1. CuSnO₃ (P2₁/c), migration of the copper vacancy, ion charge: 2, path: the easiest: ML-HSE06 on a learned potential's paths barrier height for migration 1.73 eV
2. AgVP₂O₆ (P1), interstitial silver diffusion, ion charge: 1, path: the easiest: ML-HSE06 on a learned potential's paths barrier height for migration 0.28 eV
3. In₇GaSb₆N₂ (P31m), migration of the nitrogen vacancy, ion charge: -3, path: the easiest: ML-r2SCAN on a learned potential's paths barrier height for migration 1.87 eV
4. La₂AuAs₂O (C2/m), migration of the oxygen vacancy, ion charge: -2, path: the easiest: ML-HSE06 on a learned potential's paths barrier height for migration 1.82 eV
5. Cu(PF₆)F (Imma), migration of the copper vacancy, ion charge: 2, path: the easiest: ML-r2SCAN on a learned potential's paths barrier height for migration 1.34 eV
6. NiF₂ (R-3m), migration of the nickel vacancy, ion charge: 2, path: the easiest: ML-r2SCAN+U+rVV10 on a learned potential's paths barrier height for migration 1.29 eV
7. Sr₂Zr₇O₁₆ (R-3), migration of the strontium vacancy, ion charge: 2, path: the easiest: ML-HSE06 on a learned potential's paths barrier height for migration 1.36 eV
8. HgCd₇Se₈ (F-43m), migration of the cadmium vacancy, ion charge: 2, path: the easiest: ML-r2SCAN+rVV10 on a learned potential's paths barrier height for migration 0.94 eV
9. Gd₆IrO₁₂ (R-3), migration of the oxygen vacancy, ion charge: -2, path: the easiest: ML-HSE06 on a learned potential's paths barrier height for migration 1.02 eV
10. PbHo5Te5 (C2/m), Pb migration by the vacancy mechanism, path: the easiest: ML-r2SCAN on a learned potential's paths barrier height for migration 2.77 eV
11. Y₃Si₂O₈Cl (Cc), migration of the yttrium vacancy, ion charge: 3, path: the easiest: ML-r2SCAN on a learned potential's paths barrier height for migration 2.65 eV
12. Ba₂SiP₄ (I-42d), interstitial barium diffusion, ion charge: 3, path: the easiest: ML-HSE06 on a learned potential's paths barrier height for migration 0.44 eV